We used a machine-learned model to estimate what the named method would give for every value below; these are not calculations or measurements. Some random noise has been added.

With exchange and correlation described by ML-r2SCAN, the interface segregation energy (lowest-energy interface site minus semiconductor bulk site) for the Ag_i defect at the junction of ScB$_{12}$ (relaxed from COD 1511397) and Ge(110) (remark: an idealized interface) is -2.01 eV.
Evaluating the segregation energy for Cr on SiGe(001) with a single gold interstitial at the interface (remark: an idealized interface) with ML-r2SCAN gives about -2.1 eV.
In the ML-r2SCAN description of an extra nitrogen atom between lattice sites where Nb$_{3}$Au$_{2}$ meets Ge(111) (remark: an idealized interface), the segregation energy (dopant energy at the best interface site minus that inside the semiconductor) is -4.5 eV.
The table lists the ML-r2SCAN interface segregation energy (referenced to the dopant inside the semiconductor, negative if the best interface site attracts it) for an extra tungsten atom between lattice sites at the buried interface of Y$_{3}$Si$_{5}$-covered Ge(110) (remark: an idealized interface) as about -3.58 eV.
Result for the O_i defect at the interface of Ge(110) with an overlayer of LaGe (relaxed from COD 7222537) (remark: an idealized interface), ML-r2SCAN level, segregation energy (negative when the best interface site is more stable than a site inside the semiconductor): -3.9 eV.
